Predictions of a model fitted to DFT for real and hypothetical materials (not simulated directly):

We ran ML-DFT-r2SCAN on a neutral Be vacancy in ScBe12 (P21) (Be-rich) and found that its unrelaxed formation energy is 1.71 eV.